# Values estimated by a neural network for materials that may not exist

According to ML-HSE06, a (1 0 -1)-oriented surface of barium gallium oxide BaGa2O4 [P2_1/c] (from the bulk band edges) has an ionisation energy of 7.35 eV. At the ML-r2SCAN with HSE06 band edges level, the TiCu/InAs(001) interface (remark: this method failed a lab check) shows a barrier height ΦBn of -0.46 eV. According to ML-r²SCAN, a neutral vacancy on the Mo sublattice in strontium mercury molybdenum oxide Sr2HgMoO6 [C2/m] (under molybdenum-rich conditions) has a formation energy of 13.25 eV. According to ML-r²SCAN, the (0001) surface of Mn3CrTe8 [R-3m] has a work function of 5.10 eV. According to ML-r2SCAN+rVV10, cubic Ba2MgWO6(110) covered by hexagonal Re(0001) (remark: this method failed a lab check) has a work of separation W_sep of 1.41 J m-2. At the ML-r²SCAN level, a (1 3 1)-oriented surface of K6 Mg1 S12 Sc4 Ti1 [P2/m] shows an ionisation energy of 4.66 eV. According to ML-r²SCAN, Nb3Mo/a-HfSiO4, with 7 O/nm² at the interface (remark: a learned potential made the glass; this method failed a lab check) has a WF_eff of 4.54 eV. According to ML-r²SCAN, Ni2AuZn [P4/mmm] has a rigidity modulus of 60 GPa. According to ML-r²SCAN, Fe62Al28Sc10 metallic glass (remark: a learned potential made the glass) has a formation energy of -0.07 eV/atom. At the ML-r²SCAN level, the Y-Mn-Ga-Rh compound Y2Mn2GaRh2 [P-1] shows a rigidity modulus of 41.9 GPa. According to ML-r2SCAN+rVV10, amorphous Sn42Al29In22Ga7 oxide (remark: a learned potential made the glass) has a mass density ρm of 5.80 g cm⁻³. According to an ML model of a dielectric-dependent hybrid + SOC, the LaScO3–Ba0.5Pb0.5ZrO3 heterointerface (substrate: BaSnO3(001)) (remark: this method failed a lab check) has a valence band discontinuity ΔEv (positive if higher in LaScO3) of -0.47 eV.